Estimates, from a fitted model

# ML-estimated total thermal conductivity [W/(m K)]; ML-estimated bulk modulus [GPa]; ML-estimated atomic volume [Å^3]; ML-estimated ΔH_f [eV/atom]
Mg2C | 20.3 100 13.51 -0.06
Y3NiScS7 | 1.51 75 20.7 -2.0
Y0.76Al0.24As | 2.93 77 23.3 -1.4
Gd2.964Ba0.036Fe5O12 | 4.44 160 12.12 -2.6
Ba0.87Hg0.13F2 | 1.96 59 18.89 -3.8
GeSb2O4 | 2.26 40 16.15 -1.5
CsZnF3 | 2.01 43 17.15 -2.9
BaBiPbS3F [#129] | 0.72 40 25.3 -1.5